Surrogate-model predictions

ML-predicted r2SCAN+rVV10 predicts that a lutetium(0001) (P6₃/mmc)/IrGe(001) (Pnma) junction has a W_sep of 4.5 J/m².

ML-predicted r2SCAN+rVV10 gives a FeNi₃(111) (Pm3̄m)/Rb₂P₃(111) (Fmmm) junction (remark: this method failed a lab check: work of separation) a W_sep of 1.4 J/m².

ML-predicted r2SCAN+rVV10 predicts that Al(111) on NbC(001) (rock salt structure) (remark: this method has passed no lab check, and failed one on pairs that react) has a W_sep of 1.8 J/m².

ML-predicted r2SCAN+rVV10 predicts that an YIr₂(100) (Fd3̄m)/niobium phosphide (001) (I4₁md) junction has a W_sep of 4.1 J/m².

ML-predicted r2SCAN+rVV10 predicts that a Cu₂CdSiTe₄(001) (I4̄2m)/NaInS₂(101̄4) (R3̄m) junction has a W_sep of 0.4 J/m².

ML-predicted r2SCAN+rVV10 gives a hafnium digermanide (010) (Cmcm)/holmium monosulfide (100) (Fm3̄m) junction a W_sep of 2.3 J/m².

ML-predicted r2SCAN+rVV10 gives a lanthanum oxysulfide (011̄1) (P3̄m1)/CaZn₂P₂(101̄1) (P3̄m1) junction a W_sep of 1.2 J/m².

ML-predicted r2SCAN+rVV10 gives a ScPdSb(110) (F4̄3m)/zinc sulfide (110) (F4̄3m) junction a W_sep of 0.9 J/m².

ML-predicted r2SCAN+rVV10 gives a Bi₄Se₃(0001) (R3̄m)/Sr₂ZnN₂(001) (I4/mmm) junction (remark: this method failed a lab check: work of separation) a W_sep of 0.7 J/m².

ML-predicted r2SCAN+rVV10 gives a lanthanum oxyorthosilicate (100) (P2₁/c)/lanthanum hafnate (110) (Fd3̄m) junction a W_sep of 1 J/m².

ML-predicted r2SCAN+rVV10 gives a gallium phosphide (100) (F4̄3m)/cobalt sulfarsenide (010) (Pca2₁) junction a W_sep of 1.2 J/m².

ML-predicted r2SCAN+rVV10 predicts that a titanium trialuminide (001) (I4/mmm)/Pd₃Sn(100) (Pm3̄m) junction has a W_sep of 5.3 J/m².

ML-predicted r2SCAN+rVV10 gives Pmmn Cu3Al(100) on I4/mcm W5Si3(110) a W_sep of 3.6 J/m².

ML-predicted r2SCAN+rVV10 predicts that a bismuth iridate (111) (Fd3̄m)/Rb₂PtS₂(011) (Immm) junction (remark: this method failed a lab check: work of separation) has a W_sep of 0.8 J/m².

ML-predicted r2SCAN+rVV10 gives a dihafnium sulfide (101̄2) (P6₃/mmc)/Hf₃Si₂(100) (P4/mbm) junction a W_sep of 3.4 J/m².

ML-predicted r2SCAN+rVV10 predicts that a VIr₃(100) (Pm3̄m)/V₃Sn(100) (Pm3̄n) junction has a W_sep of 5.4 J/m².

ML-predicted r2SCAN+rVV10 predicts that Pm-3m BaSnO3(100) on P-4m2 InGaAs2(100) [zincblende (110)] has a W_sep of 1 J/m².

ML-predicted r2SCAN+rVV10 gives a MgCu₂(110) (Fd3̄m)/lead titanate (100) (P4mm) junction (remark: this method failed a lab check: work of separation) a W_sep of 1.8 J/m².

ML-predicted r2SCAN+rVV10 predicts that a CsS(101) (Immm)/RbSmO₂(101̄4) (R3̄m) junction has a W_sep of 0.4 J/m².

ML-predicted r2SCAN+rVV10 gives a titanium nitride (100) (Fm3̄m)/molybdenum phosphide (101̄0) (P6̄m2) junction a W_sep of 1.6 J/m².

ML-predicted r2SCAN+rVV10 gives a germanium telluride (111) (Fm3̄m)/yttrium orthovanadate (100) (I4₁/amd) junction a W_sep of 0.4 J/m².

ML-predicted r2SCAN+rVV10 gives a dinickel silicide (101) (Pnma)/NdCd(111) (Pm3̄m) junction a W_sep of 2.9 J/m².

ML-predicted r2SCAN+rVV10 predicts that an antimony(0001)/barium oxide (001) stack (remark: this method failed a lab check: a work of adhesion's change between two substrates) has a W_sep of 0.4 J/m².

ML-predicted r2SCAN+rVV10 gives an AuSn(101̄0) (P6₃/mmc)/germanium monosulfide (100) (Pnma) junction (remark: this method failed a lab check: work of separation) a W_sep of 0.5 J/m².

ML-predicted r2SCAN+rVV10 predicts that a RbLaSe₂(0001) (R3̄m)/gallium selenide (0001) (P6̄m2) junction has a W_sep of 0.2 J/m².

ML-predicted r2SCAN+rVV10 gives a HfRu(110) (Pm3̄m)/tantalum disilicide (101̄0) (P6₄22) junction a W_sep of 4.5 J/m².

ML-predicted r2SCAN+rVV10 predicts that a titanium monosilicide (001) (Pnma)/molybdenum(110) (Im3̄m) junction has a W_sep of 3.9 J/m².

ML-predicted r2SCAN+rVV10 gives a SrNb₄O₆(001) (P4/mmm)/lead zirconate (001) (Pbam) junction (remark: this method failed a lab check: work of separation) a W_sep of 2.7 J/m².

ML-predicted r2SCAN+rVV10 gives Pm-3m RuAl(100) on Im-3m V(111) a W_sep of 7.1 J/m².

ML-predicted r2SCAN+rVV10 gives a lanthanum fluorosulfide (001) (P4/nmm)/gallium arsenide (100) (F4̄3m) junction a W_sep of 0.9 J/m².

ML-predicted r2SCAN+rVV10 gives a barium magnesium tungstate (100) (Fm3̄m)/AlGaAs₂(001) (P4̄m2) [zincblende (100)] junction a W_sep of 1.5 J/m².

ML-predicted r2SCAN+rVV10 predicts that an yttrium fluoride (101) (Pnma)/neodymium oxide (0001) (P3̄m1) junction has a W_sep of 1.1 J/m².